## CsRbSe in P4/nmm
ML-r2SCAN+rVV10 results
electron mass (along c): 0.30 m_e

## V$_{10}$Fe$_{5}$C$_{3}$N$_{2}$ in Pn$\bar{3}$m
ML-r²SCAN results
mean sound speed: 5.10 km/s

## RbGaS$_{3}$ in C2/c
ML-r2SCAN+rVV10 results
cohesive energy with spin-orbit coupling: 3.54 eV/atom

## Al$_{x}$Ga$_{1-x}$As (x = 0.5)/In$_{x}$Ga$_{1-x}$As (x = 0.1875) on GaP(110)
ML-HSE06 + spin-orbit coupling results
predicted first layer's gap: 1.23 eV